# Machine-learning estimates for materials that may not exist (not calculations)

Ir7C3 in C2/c, neutral C vacancy, C-rich; ML-r²SCAN; unrelaxed defect formation energy: 0.65 eV
VIr2Pt6 intermetallic in I4/mmm, #139; ML-r²SCAN (remark: probably metallic, and in good metals electrons carry most of the heat); κ_min: 0.87 W/(m·K)
sodium bismuth rubidium bromide (Na2BiRbBr6) in R3, #146; ML-r2SCAN shifted to the HSE06 gap + spin-orbit coupling; c-axis refractive index at 589 nm: 2.03
Y3NiRh8 in R3m; ML-r²SCAN; R at the reflectance dip: 58.3 %
Ca4Eu2In2CuN2 in P-31m, #162; ML-r²SCAN; reflectance at a wavelength of 450 nm: 37.5 %
strontium zirconium copper oxide (SrZr4Cu3O12) in C2/m, #12, temperature: 300 K; ML-r2SCAN+rVV10; wavenumber below which vibrational modes carry 90% of the heat current: 224 cm^-1
yttrium selenide (YSe) in P-6m2, #187; ML-r²SCAN; reflectance at a wavelength of 450 nm: 24.5 %
cesium zinc arsenide (CsZnAs) in Cc, #9; ML-r2SCAN+rVV10; average phonon wavenumber: 112 cm^-1
Ta6MgGa2 intermetallic in Cmcm, #63; ML-r²SCAN; interband ε_2 at 1 eV: 38.8
Zr3P2S in I4_1md, #109; ML-r²SCAN; 400–700 nm absorption cross section per volume of a sphere in water in the small-particle limit: 22.1 μm²/μm³
K2CoAuO4 in Pmc21; ML-r²SCAN; r²SCAN bandgap excluding SOC: 1.59 eV
Ho3SbO3 in C2/m, #12; ML-r²SCAN; valence-band separation E_v1 − E_v2: 0.109 eV